{"compound": "Bi2Al4O9", "space_group": "Pbam", "system": "Mg on Al's site", "method": "ML-hybrid DFT (HSE06)", "remark": "further charges may be stable", "acceptor level (-1/0) above Ev [eV]": 0.6}
{"compound": "Ag2SnGeS4", "space_group": "Pmn21", "system": "nitrogen incorporated on the sulfur sublattice", "method": "ML-hybrid DFT (HSE06)", "remark": "further charges may be stable", "acceptor level (-1/0) above Ev [eV]": 0.3}